# Properties predicted by machine learning for real and hypothetical materials (not first-principles results)

[ML-r²SCAN+rVV10] PtPd2Sr6Ba18 (space group Fm-3m, No. 225): ΔE_f = -0.16 eV per atom
[ML-r²SCAN+rVV10] amorphous Hf74La26 oxynitride with 50% N (remark: a learned potential made the glass): mass density ρ_m = 8.85 g/cm³
[ML-r²SCAN+rVV10] GeSb2Te4 (space group R-3m, No. 166), neutral Sb vacancy defect, Sb-rich limit: formation enthalpy = 0.37 eV
[ML-r2SCAN] RhMn5 (space group P-62m, No. 189), (20-21) face: work function φ = 4.15 eV
[ML-r²SCANh] NiMgBa4Te2O12 (space group P1, No. 1): ε_∞ = 3.82
[ML-r2SCAN] Sc2TiPd5B2 (space group P4/mbm), Sc and Ti on each other's sites, charge: 0: antisite pair formation energy (nearby sites) = 0.20 eV
[ML-r2SCAN] NpCs6O6 (space group R-3, No. 148), (14-50) face: VBM depth below vacuum = 1.83 eV
[ML-r2SCAN] a-TaScSiSrOx (Ta:Sc:Si:Sr = 50:24:20:6) (remark: a learned potential made the glass): energy of formation per atom = -3.13 eV per atom
[ML-r2SCAN] Ta3S5 (space group P1), (010) surface: work function φ = 4.78 eV
[ML-r²SCAN with hybrid band edges] 4H-SiC covered by a-Pr0.6Al0.4O1.5 (remark: a learned potential made the glass; this method failed a lab check; 4f levels left out): conduction band offset (Pr0.6Al0.4O1.5 relative to 4H-SiC) = 0.58 eV
[ML-r2SCAN] Ti5B4N3 (space group P-3m1, No. 164), (10-10) face: surface energy = 2.93 J/m^2
[ML-r2SCAN] TaMoMg (space group Cmme): Drude plasma energy ħΩ_p = 4.51 eV
[ML-r²SCAN+rVV10 with HSE06 band edges] zircon-type gadolinium vanadate (100) contacted by trigonal Ni2In3 (0001) (remark: this method failed a lab check; 4f levels left out): Schottky barrier Φ_n = 0.39 eV
[ML-r²SCAN+rVV10] niobium carbide (100)/monolayer bismuth oxychloride junction: unrelaxed W_sep = 0.46 J/m^2
[ML-r²SCAN+rVV10] amorphous In62Zn30Hf8 oxide (remark: a learned potential made the glass): elastic modulus = 108 GPa
[ML-r2SCAN] V3O (space group C2/m, No. 12), (201) face: work function φ = 3.72 eV
[ML-r²SCAN with HSE06 band edges] V3Sb/c-BN (110) (remark: this method failed a lab check): Schottky barrier Φ_n = 3.17 eV
[an ML model of an optimally tuned hybrid with spin-orbit coupling] HgMg5S2O4 (space group C2): predicted bandgap energy = 3.48 eV
[ML-r²SCAN+rVV10] a-ZrHfYAlOx (Zr:Hf:Y:Al = 61:21:13:5) (remark: a learned potential made the glass): elastic modulus = 139 GPa
[ML-r²SCAN+rVV10 with HSE06 band edges] Pm-3m YMg(110) on P-4m2 Ga2AsP(100) [zincblende (110)] (remark: this method failed a lab check): Schottky barrier Φ_n = 0.83 eV
[ML-r²SCAN with HSE06 band edges] ZrMnS3 (space group P2_1/m, No. 11), Mn-on-S antisite defect, in the growth limit that most favours this defect (remark: further charges may be stable): ΔH_f (E_F = E_VBM + E_g/2) = 1.82 eV
[ML-r²SCAN+rVV10] a-Ge–Te–Se (44 at.% Ge, 26 at.% Te and 30 at.% Se) (remark: a learned potential made the glass): mass density ρ_m = 5.05 g/cm³
[ML-r²SCAN, quasi-harmonic to first order] CaTh(PO4)2 (space group Pc): r²SCAN orientation-averaged coefficient of linear thermal expansion at 300 K = 9.1 10⁻⁶/K
[ML-r2SCAN] BaMnCoSi (space group F-43m): bulk modulus B_0 = 54 GPa